formula & space group & system & functional & remark & result \\
\hline
junction between ZnS$_{0.3125}$Se$_{0.1875}$Te$_{0.5}$ and GaAs (substrate: GaAs(001)) & - & - & ML-HSE06 + spin-orbit coupling & this method failed a lab check & electron barrier from the first layer into the second -0.42 eV \\
Sc3Mg3Ni2 & P4/mmm & (001) surface & ML-DFT-r2SCAN & - & surface energy 0.78 J/m2 \\
amorphous SiO$_2$/HfO$_2$ stack with an oxide layer whose cations are 75% dysprosium and 25% cerium & - & - & ML-DFT-r2SCAN & a learned potential made the glass; this method failed a lab check; the HfO2 is largely crystalline & threshold shift -0.437 V \\
Cu2HgSnTeSe3 & Cm & at 300 K & ML-r2SCAN+rVV10 & - & isotopically pure lattice thermal conductivity 1.64 W/(m K) \\
NaSrN & Pnma & neutral N vacancy, N-rich & ML-DFT-r2SCAN & - & formation energy 1.74 eV \\
Cu2V2O7 & C2/m & (110) surface, from the bulk band edges & ML-DFT-r2SCAN & - & ionization potential 7.22 eV \\
Sc7Ni2Ag7Pd4 & Fm-3m & - & ML-DFT-r2SCAN & - & shear modulus 31.3 GPa \\
NbRu(101) (P4/mmm)/RbErS$_2$(10-14) (R-3m) interface & - & - & ML-r2SCAN+rVV10 & this method failed a lab check & work of separation 1.40 J/m² \\